Machine-learning estimates, not calculations

Q: What does ML-predicted HSE06 give for the Ag_Ge substitutional defect and interstitial Li side by side in diamond-cubic Ge (space group Fd-3m)?
A: The binding energy for Ag_Ge(-2) + Li_i(+1) → Ag_Ge–Li_i(-1) is 0.81 eV.

Q: What does ML-estimated HSE06 give for a nearest-neighbor pair of a Li_i interstitial and an Y_Sn substitution in rutile SnO2?
A: The binding energy for E_F pinned at mid-gap is 0.6 eV.

Task: estimate the ML-estimated HSE06 result for Y at a site normally held by Si next to the Fe interstitial in α-quartz SiO2 (space group P3221).
Answer: binding energy of the complex formed via Y_Si(0) + Fe_i(+1) → Y_Si–Fe_i(+1) 2.59 eV

Task: estimate the estimated HSE06 result for Nb on Hf's site next to Zr on Hf's site in baddeleyite-type HfO2.
Answer: pair binding energy (Nb_Hf(0) + Zr_Hf(0) → Nb_Hf–Zr_Hf(0)) 0 eV